Estimates for ideal, clean interfaces

## Pm-3n Mo3Ge(111) on Fm-3m TbN(100)
ML-predicted r2SCAN+rVV10 results
remark: this method failed a lab check: work of separation
work of separation: 2.84 J/m^2